Surrogate-model predictions (not first-principles results).

Crystal	Functional	Remark	Hole barrier from the first layer into the second [eV]
ZnO/Mg₀.₃₁₂₅Cd₀.₂₅Zn₀.₄₃₇₅O on a (101̄0) GaN substrate	ML-HSE06 + spin-orbit coupling	this method failed a lab check	0.25
GaAsP (25% P)/GaAs on a (001) AlAs substrate	ML-HSE06 + spin-orbit coupling	this method failed a lab check	-0.06
InAsSb (6.25% Sb)/GaAsSb (87.5% Sb) on a (110) GaSb substrate	ML-HSE06 + spin-orbit coupling	this method failed a lab check	-0.49
Al₀.₆₂₅Ga₀.₃₇₅As₀.₀₆₂₅Sb₀.₉₃₇₅/In₀.₅Al₀.₁₂₅Ga₀.₃₇₅As on a (001) ZnTe substrate	ML-HSE06 + spin-orbit coupling	this method failed a lab check	0.30
InAs₀.₃₇₅P₀.₀₆₂₅Sb₀.₅₆₂₅/In₀.₃₁₂₅Al₀.₆₈₇₅As₀.₂₅Sb₀.₇₅ on a (001) InAs₀.₉₃₇₅P₀.₀₆₂₅ substrate	ML-HSE06 + spin-orbit coupling	this method failed a lab check	0.28
Zn0.5625Cd0.4375Se/Ge on Zn0.875Cd0.125Se(001)	ML-HSE06 + spin-orbit coupling	this method failed a lab check	-1.35
InP/Zn₀.₂₅Cd₀.₁₂₅Mg₀.₆₂₅Se on a (001) In₀.₃₇₅Al₀.₆₂₅As substrate	ML-HSE06 + spin-orbit coupling	this method failed a lab check	0.97
InGaAs (87.5% In)/In₀.₀₆₂₅Al₀.₉₃₇₅As₀.₃₁₂₅Sb₀.₆₈₇₅ on a (110) InAs substrate	ML-HSE06 + spin-orbit coupling	this method failed a lab check	-0.10
SiGe (75% Ge)/SiGe (81.25% Ge) on a (001) Si substrate	ML-HSE06 + spin-orbit coupling	this method failed a lab check	-0.07
In0.125Al0.875As0.25Sb0.75/In0.375Al0.0625Ga0.5625As0.125P0.875 on AlAs(001)	ML-HSE06 + spin-orbit coupling	this method failed a lab check	0.98
In₀.₆₂₅Al₀.₂₅Ga₀.₁₂₅P/Zn₀.₈₇₅Cd₀.₁₂₅S₀.₅Se₀.₃₁₂₅Te₀.₁₈₇₅ on a (001) GaAs substrate	ML-HSE06 + spin-orbit coupling	this method failed a lab check	0.18
InP/GaAsP (87.5% P) on a (110) GaSb substrate	ML-HSE06 + spin-orbit coupling	this method failed a lab check	-0.40
InP/InAsP (31.25% P) on a (110) CdS₀.₇₅Te₀.₂₅ substrate	ML-HSE06 + spin-orbit coupling	this method failed a lab check	-0.28
In₀.₉₃₇₅Al₀.₀₆₂₅As₀.₉₃₇₅Sb₀.₀₆₂₅/ZnTe on a (001) GaSb substrate	ML-HSE06 + spin-orbit coupling	this method failed a lab check	0.13
Ge/Si0.625Ge0.34375Sn0.03125 on Si(001)	ML-HSE06 + spin-orbit coupling	this method failed a lab check	0.59
InGaAs (87.5% In)/ZnSSe (75% Se) on a (001) In₀.₆₂₅Al₀.₃₇₅As substrate	ML-HSE06 + spin-orbit coupling	this method failed a lab check	0.77